Estimates, from a fitted model

# ML-estimated heat of formation [eV/atom]; ML-estimated volume modulus [gigapascals]; ML-estimated Young modulus [GPa]; ML-estimated melting point [kelvins]; ML-estimated coefficient of thermal conductivity [W m⁻¹ K⁻¹]
Ag<sub>4</sub>BrNO<sub>4</sub> is -0.21 41.5 23.9 669 0.56
EuMo3Pd3W18 is 0.03 281 296 2507 15.9
TiAl<sub>2</sub>Ga is -0.43 101 207 1592 49.7
boron selenide is -0.23 18.3 29.6 762 8.7
H<sub>2</sub>Mn<sub>2</sub>Se<sub>3</sub>O<sub>12</sub> (P2<sub>1</sub>3) is -1.18 38.8 55 774 1.83
La<sub>0.98</sub>Ce<sub>0.02</sub>H<sub>1.9</sub> is -0.72 63 90 1474 24.8
VSi is -0.52 176 285 1995 22.4
NiSi<sub>3</sub>V<sub>3</sub> is -0.56 184 288 1826 5.5
FeIn<sub>2</sub>O<sub>4</sub> (P4<sub>2</sub>/mbc) is -1.78 161 140 1950 6.9
K<sub>2</sub>O<sub>3</sub> is -1.09 30.9 32.1 735 1.70
Sr<sub>5</sub>Bi<sub>3</sub> is -0.98 33.5 47.6 1596 1.09
BaAu<sub>2</sub>Se<sub>4</sub>O<sub>16</sub> (C2/m) is -0.89 22.2 35.2 719 2.45
RbMg<sub>2</sub>Ta<sub>3</sub>O<sub>10</sub> is -3.02 103 163 1875 1.87
Na<sub>3</sub>NbBiBrO<sub>5</sub> is -2.10 48.4 65 1217 0.96
Se<sub>2</sub>GeH<sub>4</sub>O<sub>10</sub> is -1.07 34.7 53 597 1.99
Nd<sub>2</sub>Sn<sub>2</sub>Rh<sub>7</sub> is -0.66 151 149 1785 13.3
HfPd<sub>2</sub> is -0.82 162 132 1975 19.8
AlAu<sub>3</sub> (P4/mbm) is -0.27 143 66 1019 31.3
Tm<sub>2</sub>Fe<sub>2</sub>Tl is -0.27 77 101 1364 7.9
SrCoAsF is -1.93 72 98 1462 5.0
Ti<sub>4</sub>Co(PSe<sub>4</sub>)<sub>6</sub> is -0.51 19.9 29.4 858 1.35
WSeO<sub>5</sub> is -1.60 39.4 65 900 2.13
LiO<sub>4</sub>NCl<sub>4</sub> is -0.45 11.2 14.2 296 1.12
lithium dititanate is -3.01 110 175 1503 3.09
Ta<sub>5</sub>Bi<sub>3</sub> (I4/mcm) is 0.01 92 106 1653 4.34
TlRhBr<sub>4</sub> is -0.70 18.0 21.7 634 0.61
Al<sub>6</sub>O<sub>20</sub>Si<sub>3</sub>Sr<sub>2</sub>W is -3.22 122 170 1739 2.79
CaPr<sub>2</sub>O<sub>4</sub> is -3.56 112 144 2248 2.11
Tm<sub>2</sub>Ru<sub>2</sub>O<sub>7</sub> is -2.52 200 222 2033 3.56
As<sub>5</sub>Sn<sub>3</sub> is -0.08 51 71 773 13.6
La<sub>7</sub>Os<sub>3</sub> is -0.21 47.9 49.8 1220 1.01
Ce<sub>2</sub>Si<sub>3</sub> is -0.75 82 123 1797 4.28